Estimated by a model fitted to DFT

{"compound": "HfZrO4", "space_group": "Pc", "system": "substitutional As on the Zr sublattice next to a Cr interstitial, an ordered alloy", "method": "ML-estimated HSE06", "remark": "shallow levels aren't counted", "+5/+4 charge-state transition energy above the VBM [eV]": 1.26}
{"compound": "monoclinic HfO2", "system": "Mg-on-Hf substitution adjacent to one Na atom in place of a host Hf atom", "method": "surrogate HSE06", "remark": "shallow levels aren't counted", "transition level above valence band (-3/-5) [eV]": 2.46}